Estimates, from a fitted model

For each compound: ML-estimated bulk modulus [GPa]; ML-estimated volume per atom V₀ [Å³]; ML-estimated room-temperature thermal conductivity [W m⁻¹ K⁻¹]; ML-estimated formation enthalpy [eV/at.]; ML-estimated Debye temperature [K]
BaEr2Ni3S3O16: 90, 12.12, 2.81, -2.26, 440
PtP: 190, 15.71, 19.7, -0.57, 266
Fe1.3Zn0.7SiO4: 140, 10.73, 2.62, -2.29, 517
GaBrO: 29, 20.9, 4.62, -1.71, 230
Al2Pt3S3Cl2O17: 50, 13.95, 4.64, -1.48, 339
TiMoRe: 250, 15.50, 46.2, -0.28, 381
SeV6Sn6: 110, 18.00, 2.80, -0.26, 355
HfN0.47C0.47: 270, 12.01, 60, -1.60, 523
K3ClO: 23, 26.5, 1.62, -1.67, 271
ReH8Cl6N2: 15, 14.31, 1.42, -0.68, 227
HSi4: 53, 18.81, 18.7, -0.01, 472
Be3Sb1.99Te0.01: 67, 17.31, 9.5, -0.02, 333
Co0.97Sn0.03: 190, 11.35, 82, 0.00, 437
Al2Si0.935O3.38F2.62H0.408: 130, 9.75, 7.0, -3.41, 743
Nb4.7P0.3N6: 270, 11.19, 10.9, -1.14, 611
AlYb2C: 72, 20.2, 6.9, -0.42, 258
LaPS4: 44, 24.1, 1.62, -1.34, 269
Ni2Mo3C0.26N0.74: 340, 12.10, 11.1, -0.21, 518
CaIr0.68Pt0.32O3: 160, 11.46, 3.75, -1.91, 379
Ga2Ta2Lu2SrO12: 150, 12.40, 1.69, -3.15, 405
Ca4GdB3S2O16: 90, 11.83, 2.46, -2.89, 495
Na3PO4: 55, 12.43, 2.47, -2.51, 481
Rh3GaZr4: 140, 18.02, 8.9, -0.81, 236
NaO4Rb2V: 38, 17.67, 1.11, -2.34, 280
NiSb6S8: 34, 23.2, 1.10, -0.31, 235
Er2AlP3: 80, 21.2, 2.91, -1.34, 348
Nb3Fe0.9Cr0.1S6: 90, 17.44, 3.03, -1.18, 374
Ta3N4.75O0.25: 280, 11.60, 7.3, -1.18, 452
Co2GeS3: 90, 15.57, 3.89, -0.50, 388
AlTe2Ge2: 29, 27.8, 2.34, -0.31, 206
Ga3AgO8: 110, 11.71, 5.7, -1.30, 421
Rh4Ir: 280, 13.80, 131, 0.00, 465